Predictions of a model fitted to DFT for known or invented materials:

When orthorhombic Rh6AuIr5 in Cmmm is calculated with ML-r2SCAN meta-GGA, the interband ε2 (2 eV) is 32.7.

We ran ML-r2SCAN meta-GGA on hexagonal Cu2Ge in P-62m and found that its interband ε2 (2 eV) is 22.7.

We ran ML-r2SCAN meta-GGA on tetragonal Ni4In in I4/m and found that its interband ε2 (2 eV) is 15.8.

When orthorhombic Sr2Cu2Ga in Immm is calculated with ML-r2SCAN meta-GGA, the interband ε2 (2 eV) is 11.3.

When tetragonal La2Ni4AgGe3 in P-4m2 is calculated with ML-r2SCAN meta-GGA, the interband ε2 (2 eV) is 15.5.

We ran ML-r2SCAN meta-GGA on Sc4In3Al in P4/mmm and found that its interband ε2 (2 eV) is 16.6.

When orthorhombic Y2MgZn2 in Cmmm is calculated with ML-r2SCAN meta-GGA, the interband ε2 (2 eV) is 12.3.

When orthorhombic Ti2AsPd8 in Ama2 is calculated with ML-r2SCAN meta-GGA, the interband ε2 (2 eV) is 29.7.